Surrogate-model predictions

According to ML-estimated r2SCAN+rVV10, IrO₂(110) [P4₂/mnm] deposited on TiO₂(100) [P4₂/mnm] (remark: this method failed a lab check: work of separation) has an interfacial work of separation of 1.1 J/m2.
At the ML-estimated r2SCAN+rVV10 level, VSi-terminated V₃Si(001) (A15 type) covered by W(110) (remark: this method has passed no lab check, and failed one on pairs that react) shows an interfacial work of separation of 5.4 J/m2.
At the ML-estimated r2SCAN+rVV10 level, P63/mmc AuSn(0001) on Pm-3m TmMg(100) shows an interfacial work of separation of 3.4 J/m2.
According to ML-estimated r2SCAN+rVV10, HoTl(100) [Pm-3m] deposited on CaMoO₄(001) [I4₁/a] (remark: this method failed a lab check: work of separation) has an interfacial work of separation of 2.9 J/m2.
According to ML-estimated r2SCAN+rVV10, LiI(100) [Fm-3m] deposited on WSe₂(0001) [P6₃/mmc] has an interfacial work of separation of 0.3 J/m2.
At the ML-estimated r2SCAN+rVV10 level, Pm-3m YPd3(111) on F-43m AlAs(110) (remark: this method failed a lab check: work of separation) shows an interfacial work of separation of 1.9 J/m2.
At the ML-estimated r2SCAN+rVV10 level, C(110) (diamond structure) covered by CuPd(110) (remark: this method failed its lab check) shows an interfacial work of separation of 3.6 J/m2.
According to ML-estimated r2SCAN+rVV10, TiAlN₂(001) [P4/mmm] [rock salt (100)] deposited on NbN(100) [Fm-3m] has an interfacial work of separation of 1.6 J/m2.
According to ML-estimated r2SCAN+rVV10, Hf₂Si(001) [I4/mcm] deposited on SnO₂(110) [P4₂/mnm] (remark: this method failed a lab check: work of separation) has an interfacial work of separation of 3.6 J/m2.
According to ML-estimated r2SCAN+rVV10, LaB₆(111) [Pm-3m] deposited on YAlO₃(110) [Pnma] (remark: this method failed a lab check: work of separation) has an interfacial work of separation of 1.1 J/m2.
At the ML-estimated r2SCAN+rVV10 level, VNi₃(112) [I4/mmm] deposited on V₆C₅(0001) [P3₁12] shows an interfacial work of separation of 5.6 J/m2.
At the ML-estimated r2SCAN+rVV10 level, Ni₃Sn₄(20-1) [C2/m] deposited on CaSO₄(001) [Cmcm] (remark: this method failed a lab check: work of separation) shows an interfacial work of separation of 0.3 J/m2.
According to ML-estimated r2SCAN+rVV10, Pm-3m NiAl(110) on R3m Sb2TeSe2(0001) (remark: this method failed a lab check: work of separation) has an interfacial work of separation of 0.7 J/m2.
According to ML-estimated r2SCAN+rVV10, P63/mcm Ti5Si3(10-10) on Pm-3m TiRu(110) has an interfacial work of separation of 5.1 J/m2.
At the ML-estimated r2SCAN+rVV10 level, HfRu(110) [Pm-3m] deposited on HfS₂(0001) [P-3m1] (remark: this method failed a lab check: work of separation) shows an interfacial work of separation of 1.7 J/m2.
According to ML-estimated r2SCAN+rVV10, LiC(101) [Immm] deposited on CaO(100) [Fm-3m] has an interfacial work of separation of 0.7 J/m2.